Machine-learning estimates, not calculations

## gallium phosphide [F-43m], migration of the N_P–V_P pair, zinc-blende, -1 charge state
estimated DFT (r2SCAN) results
migration barrier: 2.67 eV

## α-gallium nitride, complex of a P substitutional on N and a P substitutional on Ga
estimated hybrid DFT (HSE06) results
complex binding energy for neutral defects (positive if bound): 1.04 eV

## zinc-blende gallium antimonide, complex of a Nb substitutional on Ga and a Mo substitutional on Ga
ML-predicted hybrid DFT (HSE06) results
remark: shallow levels aren't counted
E(+/0) - E_VBM: 0.32 eV

## periclase (magnesium oxide), complex of the O vacancy and a Be substitutional on Mg
ML-hybrid DFT (HSE06) results
complex binding energy for Be_Mg′ + V_O^{×} → (Be_Mg-V_O)′ (positive if bound): 0.36 eV

## zinc-blende aluminum arsenide, complex of a Zn substitutional on Al and a Si substitutional on As
surrogate hybrid DFT (HSE06) results
remark: shallow levels aren't counted
E(-/2-) - E_VBM: 0.47 eV

## monoclinic hafnium oxide, complex of the Cu interstitial and a Re substitutional on Hf
ML-predicted hybrid DFT (HSE06) results
complex binding energy for Re_Hf^{×} + Cu_i^{•} → (Re_Hf-Cu_i)^{•} (positive if bound): 0.54 eV

## monoclinic ZrO2 [P21/c], Nb on Zr's site next to interstitial K
ML-estimated hybrid DFT (HSE06) results
complex binding energy for neutral defects (positive if bound): 1.19 eV

## 4H-silicon carbide [P63mc], complex of the Ni interstitial and a Sc substitutional on Si
ML-hybrid DFT (HSE06) results
complex binding energy for Sc_Si^{×} + Ni_i^{•} → (Sc_Si-Ni_i)^{•} (positive if bound): 1.31 eV

## alpha-quartz silica [P3221], complex of the H interstitial and a Na substitutional on Si
estimated hybrid DFT (HSE06) results
remark: shallow levels aren't counted
E_CBM - E(0/-): 5.38 eV

## IGZO [P2/m], complex of a Zr substitutional on Ga and a K substitutional on Ga, an ordered alloy
ML-estimated hybrid DFT (HSE06) results
complex binding energy for K_Ga^{×} + Zr_Ga^{•} → (K_Ga-Zr_Ga)^{•} (positive if bound): 0.35 eV

## cubic gallium arsenide, complex of a W substitutional on Ga and a Ti substitutional on Ga
ML-hybrid DFT (HSE06) results
remark: shallow levels aren't counted
E(2+/+) - E_VBM: 0.44 eV

## β-Ga2O3 [C2/m], La on Ga's site next to Ta on Ga's site
ML-estimated hybrid DFT (HSE06) results
remark: shallow levels aren't counted
E_CBM - E(+/0): 0.36 eV

## c-silicon, complex of a substitutional Pd atom and a substitutional B atom
ML-estimated hybrid DFT (HSE06) results
complex binding energy for E_F at midgap (positive if bound): 0.23 eV

## HfZrO4 [Pc], Ge on Hf's site next to Ge on Zr's site, an ordered alloy
ML-predicted hybrid DFT (HSE06) results
complex binding energy for Ge_Hf^{×} + Ge_Zr′′ → (Ge_Hf-Ge_Zr)′′ (positive if bound): 0.39 eV

## tin dioxide [P42/mnm], Pd_i diffusion, rutile, +4 charge state
ML-DFT (r2SCAN) results
migration barrier: 1.38 eV

## α-alumina, complex of the N interstitial and a Br substitutional on O
ML-hybrid DFT (HSE06) results
complex binding energy for Br_O^{•} + N_i^{•} → (Br_O-N_i)^{••} (positive if bound): -0.12 eV